Estimates, from a fitted model

# ML-estimated thermal conductivity k [W/(m K)]; ML-estimated shear modulus [gigapascals]
Ir₂RuO₆ | 65, 96
Zn5SO4 | 11.1, 40.5
I₅K₃Zn | 0.56, 5.7
Yb₁.₆Sc₀.₄Si₂O₇ | 3.90, 69
LaAsAg₂S | 0.87, 30.2
Sm₃Al₅O₁₂ | 8.3, 106
Zn₀.₈Fe₀.₂S | 4.49, 29.7
Ca₀.₉Mn₀.₁O₂H₀.₂₄ | 2.99, 26.5
Cs₃Bi₂I₆Br₃ | 0.201, 6.8
Ba₂TaO₃S | 3.73, 45.5
LiBiSe2 | 0.81, 21.0
Cs₂Cu(WO₄)₂ | 1.73, 23.5
Sr₂PrInTe₅ | 0.61, 17.5
LaZn₂P₅Ge₂ | 2.92, 41.6
PbS₃Si | 0.93, 17.2
Cs₂P₂S₆ | 0.99, 5.3
NaFe₀.₇₈Cu₀.₂₂P | 4.97, 32.7
V₂GaO₄ | 7.7, 76
Tb₂Yb₂Lu₂Si₆O₂₁ [No. 12] | 4.36, 67
OsI₄ | 1.04, 8.1
KSbTe₂ | 0.80, 13.2
Se₄S₅ | 1.65, 6.6
Fe₂Si₂O₇ | 7.5, 65
AuAl1.2Hg1.8 [R-3m] | 28.6, 22.0
Mg₂Ge₀.₃₉Si₀.₆₁ | 4.00, 47.4
Sc₆CoLa₁.₉Ce₀.₁ | 1.47, 20.7
Si(SrSe₂)₂ | 0.94, 17.6
La4Si3 [I-43d] | 1.27, 29.6
B₁.₅₈Co₀.₄₂O₃ | 12.8, 142
KVAg₂F₈ | 0.67, 11.1
NaLiTbAgSe₃ | 0.84, 21.4
Eu₃BiWO₉ | 2.51, 60